Mg5Ca5Ge4As10P2 [#160], nitrogen dopant on a phosphorus site (N_P); ML-HSE06 (remark: further charges may be stable); trap level Et − Ev (0/1+): 0.0 eV
calcium magnesium oxide (Ca3MgO4) [#65], titanium dopant on a magnesium site (Ti_Mg); ML-DD-RSH-CAM (remark: further charges may be stable); trap level Et − Ev (0/1+): 5.2 eV
lead titanium oxide (PbTi2O6) [#12], interstitial lithium atom (Li_i); ML-HSE06 (remark: further charges may be stable); trap level Et − Ev (0/1+): 2.2 eV
InAl4As5 [P1], As on Al's site; ML-HSE06 (remark: further charges may be stable); trap level Et − Ev (0/1+): 1.0 eV
SbO5As [#19], tellurium dopant on an antimony site (Te_Sb); ML-DD-RSH-CAM (remark: further charges may be stable); trap level Et − Ev (0/1+): 4.9 eV
Ca2Fe2As2N [C2/m], Fe vacancy; ML-DD-RSH-CAM (remark: further charges may be stable); trap level Et − Ev (0/1+): 0.4 eV
magnesium tin fluoride (MgSnF6) [#225], interstitial fluorine (F_i); ML-HSE06 (remark: further charges may be stable); trap level Et − Ev (0/1+): 0.9 eV
copper selenide (Cu2Se) [#96], chromium dopant on a copper site (Cr_Cu); ML-DD-RSH-CAM (remark: further charges may be stable); trap level Et − Ev (0/1+): 0.8 eV
magnesium phosphide (MgP2) [#96], selenium dopant on a phosphorus site (Se_P); ML-HSE06 (remark: further charges may be stable); trap level Et − Ev (0/1+): 1.5 eV
strontium zinc oxide (Sr2ZnO3) [#62], strontium on the zinc site (Sr_Zn); ML-r²SCAN with HSE06 band edges (remark: further charges may be stable); trap level Et − Ev (0/1+): 0.6 eV
Ca3AlP3 [Pnma], Nd on Ca's site; ML-HSE06 (remark: further charges may be stable; 4f levels left out); trap level Et − Ev (0/1+): 1.5 eV
ordered ZnSn0.5Si0.5N2 [#31], tin vacancy (V_Sn); ML-r²SCAN with HSE06 band edges (remark: further charges may be stable); trap level Et − Ev (0/1+): 1.4 eV